Approximate values from a learned model:

Ca₆MgIn₃ (P2₁/m) by ML-r²SCAN -> modulus of elasticity in shear 17.9 GPa
Sr₂Th₂InNi₂Bi₂ (R3) by ML-r²SCAN -> modulus of elasticity in shear 31.1 GPa